Rough figures, taken from calculations and perturbed at random

formula  symmetry  case  method  remark  result
Ge  -  +2 state of Sn in interstitial configuration, diamond-cubic  approximate r2SCAN  -  migration enthalpy (in all three dimensions) 1.36 eV
HfSiO4  I41/amd  N-on-O substitution adjacent to N occupying one O site  approximate HSE06  the host may rearrange around N_O–N_O(+3)  transition level above valence band (+3/+2) 1.55 eV
silicon  -  C_Si-P_Si pair  approximate HSE06  -  binding energy for C_Si(0) + P_Si(+1) → C_Si–P_Si(+1) -0.67 eV
low quartz (SiO2)  -  Ge_Si substitution next to S replacing an O atom  approximate HSE06  -  E_B (neutral) 1.34 eV
wurtzite ZnO  -  nearest-neighbor pair of an extra, interstitial lithium atom and nitrogen at an oxygen site  approximate HSE06  -  thermodynamic charge transition level (+1/0) from the valence band 1.2 eV
monoclinic HfO2  -  Al_Hf substitutional defect and the Ti_Hf substitutional defect on neighbouring sites  approximate HSE06  -  complex binding energy, Al_Hf(-1) + Ti_Hf(-1) → Al_Hf–Ti_Hf(-2) 0.16 eV
hexagonal GaN  -  O on N's site next to a vacancy of Ga  approximate HSE06  -  complex binding energy, O_N(+1) + v_Ga(0) → O_N–v_Ga(+1) 1.39 eV
wurtzite BeO  P63mc  V_O-V_O pair  approximate HSE06  -  binding energy of the +2 complex 0.7 eV
GeO2  P3121  cobalt migration by the interstitial mechanism, α-quartz, charge +2, unpaired electrons: 3  approximate HSE06  -  migration barrier (along [0 0 1]) 0.18 eV
Hf0.5Zr0.5O2 in hafnia's polar orthorhombic form, with Hf and Zr in alternate (001) planes  -  F on O's site next to La on Zr's site  approximate HSE06  -  +1/0 charge-state transition energy above the VBM 0.85 eV
La2O3  P-3m1  Ru in interstitial configuration, q = +1, hexagonal, unpaired electrons: 1  approximate HSE06  -  migration enthalpy (within the (0 0 1) plane) 1.75 eV
CuAu-I ordered InGaAs2  P-4m2  Te_As-V_In pair, an ordered alloy  approximate HSE06  -  thermodynamic -1/-2 level above the valence band 0.87 eV
monoclinic ZrO2  -  interstitial O atom adjacent to an extra O atom between lattice sites  approximate HSE06  O_i–O_i(0) is lower with its parts further apart  charge-neutral pair binding energy 0.03 eV
4H-SiC  -  Sc_Si-V_Si pair  approximate HSE06  Sc_Si–v_Si(0) can rearrange into a lower defect; the host may rearrange around Sc_Si–v_Si(0); Sc_Si–v_Si can rearrange into a lower defect; v_Si can rearrange into a lower defect  binding energy (positive if they attract) (Fermi level at the valence band's top) 0.98 eV
2H-MoS2  P63/mmc  P at a S site beside Nb at a Mo site  approximate HSE06  -  thermodynamic charge transition level (-1/-2) from the valence band 0.67 eV
litharge-type SnO  -  Ga at a site normally held by Sn in the first coordination shell of Ga occupying one Sn site  approximate HSE06  -  reaction energy gain for Ga_Sn(+1) + Ga_Sn(+1) → Ga_Sn–Ga_Sn(+2) 0.99 eV
Ru  P63/mmc  Re_Ru–V_Ru complex, hcp  approximate r2SCAN  -  migration energy (in all three dimensions) 2.81 eV
wurtzite AlN  -  B-on-Al substitution and the Ca-on-Al substitution side by side  approximate HSE06  -  complex binding energy, B_Al(0) + Ca_Al(-1) → B_Al–Ca_Al(-1) 0.2 eV
bixbyite In2O3  -  complex of Zn on the In sublattice and the Mo_In substitutional defect at nearest-neighbour separation  approximate HSE06  at or just beyond a band edge in HSE06  charge transition level (+1/0) below the conduction band minimum 0.47 eV
zinc-blende GaAs  F-43m  vacancy on the Ga site beside Si replacing an As atom  approximate HSE06  Si_As–v_Ga can rearrange into a lower defect; v_Ga can rearrange into a lower defect  pair binding energy for a Fermi level at the conduction band's bottom -0.96 eV
diamond  -  nearest-neighbor pair of P replacing a C atom and an O atom occupying a C site  approximate HSE06  -  transition level above valence band (+1/0) 2.14 eV
β-Ga2O3  -  S_O-V_Ga complex  approximate HSE06  S_O–v_Ga can rearrange into a lower defect; v_Ga can rearrange into a lower defect  binding energy with pair and constituents neutral 4.24 eV
TiO2  P42/mnm  Ga_Ti–V_Ti pair [-5], rutile  approximate r2SCAN  The guest and the vacancy have formal charges of one sign, so they may repel, and be kept together only by the definition  activation energy for migration (within the (0 0 1) plane) 1.3 eV
corundum (Al2O3)  -  Cl on the O sublattice paired with the Zn_Al substitutional defect at nearest-neighbour distance  approximate HSE06  -  binding energy (positive if they attract) (Cl_O(+1) + Zn_Al(0) → Cl_O–Zn_Al(+1)) 1.01 eV
rock-salt TaC  -  Ge_Ta + V_Ta complex  approximate r2SCAN  The lowest form has the vacancy as far from the guest as the definition allows, so they may repel, and be kept together only by the definition  migration barrier (in all three dimensions) 4.15 eV
crystalline InGaZnO4, with Ga and Zn ordered in rows  -  Ga_Zn substitutional defect directly beside a single Zn vacancy  approximate HSE06  the host may rearrange around Ga_Zn–v_Zn(+2); a lower state of Ga_Zn–v_Zn(+2) may be missing; the host may rearrange around v_Zn(+1); a lower state of v_Zn(+1) may be missing  charge-conserving binding energy for Ga_Zn(+1) + v_Zn(+1) → Ga_Zn–v_Zn(+2) -0.02 eV
Y2O3  Ia-3  Ar migration by the interstitial mechanism, bixbyite, charge 0  approximate r2SCAN  -  diffusion barrier (in all three dimensions) 1.77 eV
zinc-blende CdTe  F-43m  vacancy left by a missing Cd atom with a single In atom replacing Cd as its nearest neighbour  approximate HSE06  -  CBM-referenced depth of ε(+1/-1) 0.96 eV
bulk hexagonal BN  -  1NN complex of Mg occupying one B site with the C_B substitutional defect  approximate HSE06  C_B–Mg_B(-2) has rearranged away from the named sites  complex binding energy, C_B(-1) + Mg_B(-1) → C_B–Mg_B(-2) 1.25 eV
InP  F-43m  B migration by the vacancy mechanism, zinc-blende, on In's site, paired with a vacancy of In, charge -3  approximate r2SCAN  -  kinetic barrier to long-range diffusion (in all three dimensions) 2.95 eV
zinc-blende SiGe  F-43m  Ga on the Si sublattice in the first coordination shell of the H interstitial, an ordered alloy  approximate HSE06  -  neutral-state association energy 1.2 eV
fluorite CaF2  -  interstitial Ga atoms in the +1 charge state  approximate HSE06  -  hopping barrier for long-range diffusion (in all three dimensions) 1.51 eV